Estimates for ideal, clean interfaces

ML-predicted r²SCAN+rVV10 gives orthorhombic PdSi(101) on α-Pt2Si(101) a work of interfacial separation of 2.5 J m⁻². ML-predicted r²SCAN+rVV10 gives orthorhombic TiGe2(001) on cubic PrB6(111) a work of interfacial separation of 1.98 J m⁻². ML-predicted r²SCAN+rVV10 predicts that cubic V3Sb(100) on rhombohedral AlF3(01-12) (remark: this method failed a lab check: work of separation) has a work of interfacial separation of 1.17 J m⁻². ML-predicted r²SCAN+rVV10 predicts that orthorhombic Cu3Sn(021) on antiperovskite Ti3InN(100) has a work of interfacial separation of 2.63 J m⁻².